Learned estimates of DFT results for materials that may not exist

magnesium tetrafluoroborate(20-1) surface (C2/c), from the bulk band edges by ML-r²SCAN+rVV10 => E_vac − E_CBM 2.36 eV
AgYBaSe3(001) surface (Cmcm), from the bulk band edges by ML-HSE => E_vac − E_CBM 2.87 eV
ordered Sr0.5Ca0.5F2(0001) surface (P-3m1), from the bulk band edges by ML-r²SCAN => E_vac − E_CBM 0.79 eV
MnCaN2O7(-212) surface (P-1), from the bulk band edges by ML-r²SCAN+U => E_vac − E_CBM 3.57 eV
LiSrP (P63/mmc), (0001) surface, from the bulk band edges by ML-HSE => E_vac − E_CBM 0.59 eV
Ca5S4P4 (C2/m), (010) surface, from the bulk band edges by ML-r²SCAN => E_vac − E_CBM 2.52 eV
K3Li3AlIn7P10 (P21/c), (100) surface, from the bulk band edges by ML-HSE => E_vac − E_CBM 2.18 eV
CoBiBa2O5(110) surface (Ima2), from the bulk band edges by ML-r²SCAN+U => E_vac − E_CBM 2.63 eV